| Formula | Space group | Case | Functional | Remark | Result |
|---|---|---|---|---|---|
| SnCdCu2TeSe3 | No. 8 | Pt substituting for Cd, in the growth that favours it most | ML-r²SCAN+rVV10 with HSE06 band edges | further charges may be stable | ΔHf (EF = E_VBM + Eg/2) 1.68 eV |
| ErPt2/CdSe(0001) stack | - | - | ML-r2SCAN meta-GGA | - | interface energy E_int -0.03 J m⁻² |
| Ba0.5Sr0.5Hf0.25Ge0.75O3/KxNa1−xNbO3 (x = 0.5) heterojunction on a (001) SrZr0.75Sn0.25O3 substrate | - | - | an ML model of a dielectric-dependent hybrid+SOC | this method failed a lab check | valence-band edge of the first layer above that of the second layer -0.09 eV |
| lead(II) chromate | No. 141 | - | ML-PBEsol+U | - | ε_inf 5.39 |
| C16H20MnN8O6 | No. 2 | - | ML-r²SCAN+rVV10 | - | formation energy from the elements -0.28 eV per atom |
| TiH2Cl3 | P63/mmc | - | ML-r²SCAN+U+rVV10 | - | shear modulus 7.9 GPa |
| AgY4LiF14 | No. 12 | - | ML-HSE06 hybrid DFT | - | ε_inf 2.32 |
| Pd5Ni2 | No. 12 | - | ML-r2SCAN meta-GGA | - | plasma frequency 5.04 eV |